Formula	Symmetry	Theory	Remark	Result
Cu(001)/Li3PO4(010) (lithiophosphate structure)	-	ML-r²SCAN+rVV10 with HSE06 band edges	-	electron barrier 4.13 eV
Ta3Mg3Hf3N8	I4mm	ML-HSE	-	estimated band gap 0.00 eV
Rb2SnF6	P-3m1	ML-r²SCAN	without LO-TO splitting	highest zone-center phonon frequency 567 cm⁻¹
Ru21TlNb4C5	P4/mmm	ML-GGA-PBEsol	-	formation energy -0.13 eV per atom